Estimated by a model fitted to DFT

Within ML-r2SCAN+rVV10, cubic HfW2(110)/monoclinic Cu2SiS3(010) (remark: this method failed a lab check: work of separation) is found to have a work per unit area to separate the interface into two free surfaces of 3.48 J/m^2.